Estimated by a model fitted to DFT

Compound; Functional; Interfacial work of separation [J/m2]
film of Pt3Si(11-1) [C2/m] on Sn(110) [I41/amd]; surrogate r2SCAN+rVV10; 2.45